Surrogate-model predictions for known or invented materials

Q: What does ML-r2SCAN+rVV10 give for I4/mcm W5Si3(100) on P-62m Pd2Si(10-10) (remark: this method failed a lab check)?
A: The work of separation is 3.34 J/m².

Q: What does ML-r2SCAN meta-GGA give for a (1-10)-oriented surface of Al11OsGa24 (space group P1)?
A: The surface energy is 0.79 J/m².

Q: What does ML-r2SCAN+rVV10 give for amorphous phosphorus lanthanum oxynitride (P0.87La0.13O1.552N0.545) (remark: a learned potential made the glass)?
A: The Young's modulus is 78 GPa.

Task: estimate the ML-r2SCAN meta-GGA result for ScTaCo2Bi2 (space group I-42d).
Answer: static dielectric constant 31.0